Neural-network predictions for materials that may not exist (not first-principles results)

Calculations on I8 In2 K1 Rb1 in R3̄ with ML-r2SCAN+rVV10 yield an electron effective mass m* of 0.69 m_e. Calculations on Ru5 Y1 Zr4 in P4/mmm with ML-r²SCAN yield an estimated energy band gap of 0.00 eV. With ML-r²SCAN, we obtain for Ag8 Ca1 Sr3 Tb3 in Im3̄m a bulk elastic modulus of 47.2 GPa. With ML-r²SCAN, we obtain for a (211)-oriented surface of Ba3 Ca2 K5 O30 Pr5 W5 in F4̄3m a surface energy per unit area of 1.04 J/m2. With an ML model of a dielectric-dependent hybrid+SOC, we obtain for the KTaO₃/SrSn₀.₂₅Ti₀.₇₅O₃ heterojunction grown on YIn₀.₇₅Lu₀.₂₅O₃(001) (remark: this method failed a lab check) a conduction band offset (SrSn₀.₂₅Ti₀.₇₅O₃ relative to KTaO₃) of 0.07 eV. Calculations on the GaAs₀.₃₇₅P₀.₅Sb₀.₁₂₅/ZnS₀.₂₅Se₀.₅₆₂₅Te₀.₁₈₇₅ heterojunction grown on GaAs(001) with ML-HSE06+SOC (remark: this method failed a lab check) yield a valence band offset (GaAs₀.₃₇₅P₀.₅Sb₀.₁₂₅ relative to ZnS₀.₂₅Se₀.₅₆₂₅Te₀.₁₈₇₅) of 0.65 eV. With ML-r2SCAN+rVV10, we obtain for a-Al₀.₅Ti₀.₄₁Zr₀.₀₉O₁.₇₅ (remark: a learned potential made the glass) a density (d) of 3.77 g/cm³. Calculations on a-Y₀.₄₂Al₀.₂₉Ge₀.₁₉Ti₀.₁O₁.₆₅ with ML-r²SCAN (remark: a learned potential made the glass) yield a ΔE_form of -3.21 eV atom⁻¹.